Estimates for ideal, clean interfaces

- AgInS<sub>2</sub> (110) [I-42d]/ScAuSn (110) [F-43m]: ML-r2SCAN+rVV10 work per unit area to separate the interface into two free surfaces 1.67 J m-2
- Pm-3m Ti3AlC(100) on R-3m KTbS2(10-14): ML-r2SCAN+rVV10 (remark: this method failed a lab check: work of separation) work per unit area to separate the interface into two free surfaces 1.89 J m-2
- P-3m1 Ta2C(0001) on Ccce AuSn4(001): ML-r2SCAN+rVV10 work per unit area to separate the interface into two free surfaces 2.89 J m-2
- K<sub>2</sub>SiF<sub>6</sub> (111) [Fm-3m]/ZnSnF<sub>6</sub> (01-12) [R-3]: ML-r2SCAN+rVV10 work per unit area to separate the interface into two free surfaces 0.25 J m-2
- Ta<sub>2</sub>B (101) [I4/mcm]/CaS (100) [Fm-3m]: ML-r2SCAN+rVV10 (remark: this method failed a lab check: work of separation) work per unit area to separate the interface into two free surfaces 1.3 J m-2
- I4/mmm Bi2O2Se(103) on C2 BaTi2O5(001): ML-r2SCAN+rVV10 work per unit area to separate the interface into two free surfaces 0.82 J m-2
- K<sub>2</sub>PdCl<sub>6</sub> (110) [Fm-3m]/CaO<sub>2</sub> (001) [I4/mmm]: ML-r2SCAN+rVV10 work per unit area to separate the interface into two free surfaces 0.28 J m-2
- Nb<sub>3</sub>B<sub>4</sub> (001) [Immm]/Nb<sub>3</sub>Al<sub>2</sub>C (100) [P4<sub>1</sub>32]: ML-r2SCAN+rVV10 work per unit area to separate the interface into two free surfaces 4.91 J m-2